* Ge4IrRuO8 (R3m), (01-15) surface, from the bulk band edges: ML-HSE06 valence band maximum below the vacuum level 5.64 eV
* Cs2LaNpSe4 (P-3m1), (01-13) surface, from the bulk band edges: ML-r2SCAN+rVV10 valence band maximum below the vacuum level 3.19 eV